crystal; symmetry; system; functional; remark; E_f(q = +1, EF = E_VBM) [eV]
SeO2 (selenious anhydride); C2/c, No. 15; selenium-site chlorine, in the growth that favours it most; ML-r2SCAN+rVV10 with HSE06 band edges; further charges may be stable; 0.3
Pr5Si2O8(SeO3)3F; P-1; Te on F's site, in the growth that favours it most; ML-r2SCAN with HSE06 band edges; further charges may be stable; 1.5
La2Cu2O2TeS; P4mm, No. 99; hydrogen interstitial, in the growth that favours it most; ML-r2SCAN with HSE06 band edges; further charges may be stable; 1.1
FeAsTe; Pbca; As vacancy, in the growth that favours it most; ML-r2SCAN with HSE06 band edges; further charges may be stable; 1.4
Rb2HgSiS4; Pmn2_1, No. 31; antisite rubidium on the mercury sublattice, in the growth that favours it most; ML-r2SCAN with HSE06 band edges; further charges may be stable; 1.0
PtAlSe; Pca2_1, No. 29; selenium-site phosphorus, in the growth that favours it most; ML-r2SCAN with HSE06 band edges; further charges may be stable; 1.3
LaNb7O12; P2_1/c, No. 14; hydrogen interstitial, in the growth that favours it most; ML-r2SCAN with HSE06 band edges; further charges may be stable; -0.4
Bi(HSeO3)(SeO3); Cc, No. 9; bismuth-site tin, in the growth that favours it most; ML-r2SCAN+rVV10 with HSE06 band edges; further charges may be stable; -0.7
Cu2CdGeSe2S2; Fmm2; Mg on Cu's site, in the growth that favours it most; ML-r2SCAN with HSE06 band edges; further charges may be stable; 0.0
MgAc2Se4; Fd-3m, No. 227; magnesium-site lithium, in the growth that favours it most; ML-r2SCAN with HSE06 band edges; further charges may be stable; 0.9
Hf2SiO6; P2/c, No. 13; hafnium-site phosphorus, in the growth that favours it most; ML-r2SCAN with HSE06 band edges; further charges may be stable; -0.7
MgSe (magnesium selenide); Fm-3m, No. 225; magnesium-site manganese, in the growth that favours it most; ML-r2SCAN with HSE06 band edges; further charges may be stable; -0.5
CdP2 (cadmium diphosphide); P4_32_12, No. 96; missing phosphorus atom, in the growth that favours it most; ML-r2SCAN with HSE06 band edges; further charges may be stable; 1.1
TlNdS2; R-3m, No. 166; neodymium-site iron, in the growth that favours it most; ML-r2SCAN+rVV10 with HSE06 band edges; further charges may be stable; 1.6
Ga3AlSb4; I-42m, No. 121; antimony self-interstitial, in the growth that favours it most; ML-r2SCAN+rVV10 with HSE06 band edges; further charges may be stable; 2.9
MgHgSi2P4; I-4, No. 82; hydrogen interstitial, in the growth that favours it most; ML-r2SCAN with HSE06 band edges; further charges may be stable; 0.3
Sr4Mg9SiN10; Cmc2_1, No. 36; hydrogen interstitial, in the growth that favours it most; ML-r2SCAN with HSE06 band edges; further charges may be stable; -1.0
Sb3AsTe6; Pmc2_1, No. 26; hydrogen interstitial, in the growth that favours it most; ML-r2SCAN with HSE06 band edges; further charges may be stable; 1.0
ScAgS2; P2_12_12_1, No. 19; silver self-interstitial, in the growth that favours it most; ML-r2SCAN with HSE06 band edges; further charges may be stable; -0.2
Al4CO4 (aluminium tetraoxycarbide); Cmc2_1, No. 36; oxygen-site chlorine, in the growth that favours it most; ML-r2SCAN with HSE06 band edges; further charges may be stable; -1.4
Na4Mg(SCN)6; P-31c, No. 163; antisite nitrogen on the sodium sublattice, in the growth that favours it most; ML-r2SCAN with HSE06 band edges; further charges may be stable; 2.0
Mg2HgZnSe4; I-42m, No. 121; selenium-site iodine, in the growth that favours it most; ML-r2SCAN+rVV10 with HSE06 band edges; further charges may be stable; -0.4
Sc2O3; Ia-3; Ag on Sc's site, in the growth that favours it most; ML-r2SCAN with HSE06 band edges; further charges may be stable; 1.8
V2W2O9; P2_1/c, No. 14; antisite vanadium on the tungsten sublattice, in the growth that favours it most; ML-r2SCAN with HSE06 band edges; further charges may be stable; 0.7
Ca3O(SO4)2; P21/m; interstitial O, in the growth that favours it most; ML-r2SCAN with HSE06 band edges; further charges may be stable; 1.8
TlAgTe; Pnma; F on Te's site, in the growth that favours it most; ML-r2SCAN+rVV10 with HSE06 band edges; further charges may be stable; 1.0
ScP3Te6; R-3m, No. 166; tellurium-site fluorine, in the growth that favours it most; ML-r2SCAN+rVV10 with HSE06 band edges; further charges may be stable; 1.0
YScSnGeS7; P-1, No. 2; germanium self-interstitial, in the growth that favours it most; ML-r2SCAN with HSE06 band edges; further charges may be stable; 0.6
SnO2 (tin(IV) oxide); Pbcn, No. 60; hydrogen interstitial, in the growth that favours it most; ML-r2SCAN with HSE06 band edges; further charges may be stable; -2.3
BeO (beryllium monoxide); Fm-3m, No. 225; oxygen-site fluorine, in the growth that favours it most; ML-r2SCAN with HSE06 band edges; further charges may be stable; -3.8
BaLa2ZnO5; I4/mcm, No. 140; barium-site potassium, in the growth that favours it most; ML-r2SCAN with HSE06 band edges; further charges may be stable; 1.2
Ga4Sb3As; I-42m, No. 121; antimony-site oxygen, in the growth that favours it most; ML-r2SCAN+rVV10 with HSE06 band edges; further charges may be stable; 2.4